CsLiMgH4 in No. 139 was studied in ML-r²SCAN, where its infrared intensity IIR of the strongest IR-active phonon equals 4534 km/mol.
B18H13YO in C2/c was studied in ML-HSE, where its predicted band gap including spin-orbit coupling equals 4.1 eV.
The H_i defect in CuNbS3 in No. 62 was studied in ML-r²SCAN with HSE06 band edges (remark: further charges may be stable), where its (+/0) CTL below the CBM equals 0.1 eV.
BaRh2F12 in No. 2 was studied in ML-r²SCAN+rVV10, where its predicted volume deformation potential of the minimum direct band gap equals 0.4 eV.
Within ML-r²SCAN, Mg2PTe in No. 65 is found to have a sound velocity vT (shear mode) of 2.5 km/s.
Within ML-r²SCAN and HSE06, AgAlCr4Se8 in No. 216 is found to have an ωLO,max of 339 1/cm.
Co2AuCu3 in P4/mmm was studied in ML-r²SCAN, where its ρ × λ (worst axis) equals 16 ×10⁻¹⁶ Ω m².
Ga6H8Cl10O10 in No. 2 was studied in ML-r²SCAN + spin-orbit coupling, where its spin splitting of the valence band equals 0.0 meV.